Estimates from a network trained on simulations for possibly hypothetical materials (not first-principles results).

- P3121 BaZnO2(10-10) on R-3c Al2O3(0001): ML-r2SCAN+rVV10 (remark: this method failed a lab check) work of separation 2.47 J/m²
- tetragonal Nb5Si3(110) grown on cubic ZnSe(110): ML-r2SCAN+rVV10 (remark: this method failed a lab check) work of separation 2.08 J/m²
- cubic NdCd(110) grown on tetragonal ZnGeP2(100): ML-r2SCAN+rVV10 (remark: this method failed a lab check) work of separation 2.00 J/m²
- tetragonal In(101) grown on cubic Ir(111): ML-r2SCAN+rVV10 (remark: this method failed a lab check) work of separation 3.07 J/m²
- cubic LaPd3(100) grown on TiO2(101) [I41/amd]: ML-r2SCAN+rVV10 (remark: this method failed a lab check) work of separation 1.56 J/m²
- rhombohedral RbLaO2(0001) grown on trigonal Ge3N4(10-10): ML-r2SCAN+rVV10 (remark: this method failed a lab check) work of separation 1.20 J/m²
- P42/mnm MoO2(100) on P63/mmc MoSe2(0001): ML-r2SCAN+rVV10 (remark: this method failed a lab check) work of separation 0.25 J/m²
- cubic Th(100) grown on orthorhombic Ba2ZnBi2(010): ML-r2SCAN+rVV10 (remark: this method failed a lab check) work of separation 1.02 J/m²